Output of a DFT surrogate

Calculations on a-Si<sub>0.59</sub>Al<sub>0.34</sub>Y<sub>0.07</sub>O<sub>1.466</sub>N<sub>0.219</sub> with an ML model of a learned potential yield a density of 2.74 g/cm³.

With an ML model of a learned potential, we obtain for amorphous 96.4SiO<sub>2</sub>·3.6La<sub>2</sub>O<sub>3</sub> a density of 2.45 g/cm³.

With an ML model of a learned potential, we obtain for amorphous Si52Al39Ti9 oxide a density of 2.45 g/cm³.

With an ML model of a learned potential, we obtain for a-Si<sub>11</sub>Sb<sub>4</sub>Te<sub>85</sub> a density of 5.37 g/cm³.

Calculations on a-Si<sub>0.55</sub>Sc<sub>0.45</sub>O<sub>1.546</sub>N<sub>0.153</sub> with an ML model of a learned potential yield a density of 2.96 g/cm³.

Calculations on amorphous Y43Si39Ti18 oxide with an ML model of a learned potential yield a density of 3.93 g/cm³.

Calculations on a-Ge<sub>17</sub>As<sub>4</sub>Se<sub>68</sub>S<sub>11</sub> with an ML model of a learned potential yield a density of 3.76 g/cm³.

With an ML model of a learned potential, we obtain for a-Ge<sub>24</sub>Te<sub>14</sub>Se<sub>62</sub> a density of 4.19 g/cm³.

With an ML model of a learned potential, we obtain for amorphous Ga18S28Se33Te21 a density of 4.29 g/cm³.

With an ML model of a learned potential, we obtain for a-Ge<sub>11</sub>Te<sub>79</sub>Se<sub>7</sub>S<sub>3</sub> a density of 5.39 g/cm³.

Calculations on a-Al<sub>0.51</sub>Ge<sub>0.29</sub>La<sub>0.2</sub>O<sub>0.823</sub>N<sub>0.548</sub> with an ML model of a learned potential yield a density of 4.26 g/cm³.

With an ML model of a learned potential, we obtain for a-Ge<sub>23</sub>Si<sub>9</sub>Sb<sub>20</sub>Te<sub>37</sub>S<sub>11</sub> a density of 4.91 g/cm³.

Calculations on amorphous Sb12Te88 with an ML model of a learned potential yield a density of 6.03 g/cm³.

Calculations on amorphous Si92Al8 oxynitride with 7% N with an ML model of a learned potential yield a density of 2.29 g/cm³.

With an ML model of a learned potential, we obtain for amorphous 61.1SiO<sub>2</sub>-27.1La<sub>2</sub>O<sub>3</sub>-11.8Al<sub>2</sub>O<sub>3</sub> (mol%) a density of 4.15 g/cm³.

With an ML model of a learned potential, we obtain for a-Mg<sub>7</sub>Ge<sub>43</sub>Te<sub>34</sub>Se<sub>6</sub>S<sub>10</sub> a density of 4.86 g/cm³.